## Hf2Si(001) [I4/mcm] on AlP(110) [F-43m]
ML-r2SCAN+rVV10 results
remark: this method failed a lab check
work of separation W_sep: 2.81 J m⁻²